Surrogate-model predictions

cubic SiC (F$\bar{4}$3m, no. 216), tantalum hopping between interstitial positions, 3C, q = +5 / ML-estimated r2SCAN meta-GGA / migration barrier: 3.19 eV
cubic Sc$_2$O$_3$ (Ia$\bar{3}$, no. 206), migration of the Ta$_{\mathrm{Sc}}$–V$_{\mathrm{Sc}}$ pair, bixbyite, q = -1 / estimated HSE06 hybrid DFT / migration barrier: 3.48 eV
ZnO, vanadium hopping between interstitial positions, q = +1 / ML-predicted HSE06 hybrid DFT / migration barrier: 1.09 eV
rhombohedral YOF (R$\bar{3}$m, no. 166), migration of the P$_{\mathrm{Y}}$–V$_{\mathrm{Y}}$ pair, rhombohedral, q = -1 / ML-HSE06 hybrid DFT / migration barrier: 3.09 eV
cubic C (Fd$\bar{3}$m, no. 227), oxygen hopping between interstitial positions, diamond-cubic, q = -2 / ML-estimated HSE06 hybrid DFT / migration barrier: 3.19 eV
ZnTe, vanadium hopping between interstitial positions, q = +2 / ML-estimated HSE06 hybrid DFT / migration barrier: 1.3 eV
trigonal GeO$_2$ (P3$_1$21, no. 152), manganese hopping between interstitial positions, α-quartz, q = 0 / estimated r2SCAN meta-GGA / migration barrier: 0.43 eV
Ge, antimony hopping between interstitial positions, q = 0 / ML-estimated r2SCAN meta-GGA / migration barrier: 0.65 eV
cubic Y$_2$O$_3$ (Ia$\bar{3}$, no. 206), palladium hopping between interstitial positions, bixbyite, q = +3 / surrogate HSE06 hybrid DFT / migration barrier: 1.7 eV
AlAs (F-43m), Ge migration by the interstitial mechanism, zinc-blende, charge 0 / ML-r2SCAN meta-GGA / migration barrier: 0.99 eV
InP (F-43m), Mo migration by the interstitial mechanism, zinc-blende, charge +3 / ML-r2SCAN meta-GGA / migration barrier: 1.72 eV
trigonal La$_2$O$_3$ (P$\bar{3}$m1, no. 164), palladium hopping between interstitial positions, hexagonal, q = +2 / ML-estimated r2SCAN meta-GGA / migration barrier: 1.52 eV
rhombohedral Al$_2$O$_3$ (R$\bar{3}$c, no. 167), germanium hopping between interstitial positions, corundum, q = +2 / ML-estimated HSE06 hybrid DFT / migration barrier: 2.4 eV
cubic Cu$_2$O (Pn$\bar{3}$m, no. 224), gallium hopping between interstitial positions, cuprite, q = +1 / estimated r2SCAN meta-GGA / migration barrier: 0.41 eV
SiGe (F-43m), Fe migration by the interstitial mechanism, ordered zinc-blende, charge +2 / surrogate r2SCAN meta-GGA / migration barrier: 0.68 eV
GaP, vanadium hopping between interstitial positions, q = +2 / ML-predicted r2SCAN meta-GGA / migration barrier: 1.46 eV